Surrogate-model predictions

| Formula | Method | Remark | W_sep [J m-2] |
|---|---|---|---|
| trigonal HfTe₂ (0001)/hexagonal AlN (101̄0) junction | surrogate r2SCAN+rVV10 | this method failed a lab check: work of separation | 0.5 |
| orthorhombic Ir₂Si (001)/cubic Laves phase HfMo₂ (100) junction | surrogate r2SCAN+rVV10 | - | 5.5 |
| orthorhombic perovskite SrRuO₃ (100)/orthorhombic BaSiN₂ (010) junction | surrogate r2SCAN+rVV10 | this method failed a lab check: work of separation | 1 |
| η′-Cu₆Sn₅ (001)/tetragonal ZrS (001) junction | surrogate r2SCAN+rVV10 | - | 0.8 |
| cubic LaSe (100)/cubic CaSe (100) junction | surrogate r2SCAN+rVV10 | this method failed a lab check: work of separation | 1.2 |
| TaN-terminated TaN (112̄1) (ε-TaN structure) with a Rh (001) overlayer | surrogate r2SCAN+rVV10 | this method has passed no lab check, and failed one on pairs that react | 4.3 |
| Fd-3m SrPd2(111) on P-3m1 SrMg2Bi2(0001) | surrogate r2SCAN+rVV10 | this method failed a lab check: work of separation | 1.3 |
| P4/mmm MnPt(001) on Fm-3m Rh(110) | surrogate r2SCAN+rVV10 | - | 4.9 |
| Ti-terminated Ti₃SiC₂ (0001) (312 MAX type) with a Ba (110) overlayer | surrogate r2SCAN+rVV10 | this method has passed no lab check, and failed one on pairs that react | 1.7 |
| Fm-3m Ir(100) on Pnma SrTa2O6(100) | surrogate r2SCAN+rVV10 | this method failed a lab check: work of separation | 1.2 |
| orthorhombic YF₃ (010)/orthorhombic Ag₂SiO₃ (011) junction | surrogate r2SCAN+rVV10 | - | 0.7 |
| tetragonal CoPt (100)/monoclinic YTaO₄ (010) junction | surrogate r2SCAN+rVV10 | this method failed a lab check: work of separation | 1.1 |